Rough figures, taken from calculations and perturbed at random

approximate HSE06 predicts that interstitial N diffusion in bulk 2H-MoS2 (neutral, unpaired electrons: 1) has a migration barrier in the (0 0 1) plane of 2.4 eV.
approximate HSE06 predicts that Mg on Ti's site next to Mg on Ti's site in tetragonal SrTiO3 [I4/mcm] (remark: sensitive to the host's soft mode; the perfect host can distort, which the reference lacks; the host may rearrange around Mg_Ti–Mg_Ti(0); the host may rearrange around Mg_Ti–Mg_Ti(-2)) has a transition level (2-/0) above Ev of 1.05 eV.
approximate HSE06 gives the N_As-B_Ga complex in GaAs a complex binding energy (B_Ga (q = 0) + N_As (q = 0) → (B_Ga–N_As) (q = 0), positive = bound) of -0.7 eV.
approximate HSE06 predicts that Mg on Hf's site next to W on Hf's site in monoclinic HfO2 [P21/c] has a triple acceptor level (3-/2-) above Ev of 4.9 eV.
approximate HSE06 predicts that Al on Hf's site next to Y on Zr's site in HfZrO4 [Pc] (an ordered alloy) has a complex binding energy (Al_Hf (q = -1) + Y_Zr (q = -1) → (Al_Hf–Y_Zr) (q = -2), positive = bound) of -0.22 eV.
approximate HSE06 predicts that the Li_Al-C_N complex in AlN (remark: C_N–Li_Al can rearrange into a lower defect) has a double acceptor level (2-/1-) above Ev of 2.36 eV.
approximate HSE06 gives the C_N-C_N complex in beta-Si3N4 [P6_3/m] a complex binding energy (C_N (q = 0) + C_N (q = 0) → (C_N–C_N) (q = 0), positive = bound) of 1.62 eV.
approximate r2SCAN gives Al migration by the vacancy mechanism in Si [Fd-3m] (diamond-cubic, on Si's site, paired with a vacancy of Si, charge -1) (remark: In r2SCAN, at the lowest form, the triplet lies only +0.06 eV from the closed shell before it relaxes, and it has a path only in the smaller cell) an Em (3D) of 1.56 eV.
approximate r2SCAN gives interstitial Mn diffusion in bulk 2H-WS2 (neutral, unpaired electrons: 3) (remark: In r2SCAN, at the highest saddle, 1.0 electrons are in levels that lie above the host's conduction edge or under 0.15 eV below it, so they may be the host's, and the defect may not hold this charge there) a migration barrier in the (0 0 1) plane of 0.75 eV.
approximate HSE06 predicts that S migration by the vacancy mechanism in SnO [P4/nmm] (tetragonal, on O's site, paired with a vacancy of O, charge +2) has a migration barrier in the (0 0 1) plane of 0.21 eV.
approximate r2SCAN gives interstitial W diffusion in corundum Al2O3 (+2 charge state, unpaired electrons: 2) (remark: 1 of the search's elastic bands or relaxations gave no result, which could hide a lower path) a ΔEm ([0 0 1] direction) of 3.66 eV.
approximate HSE06 gives N_O in MgO an acceptor ionization energy (1-/0) of 1.95 eV.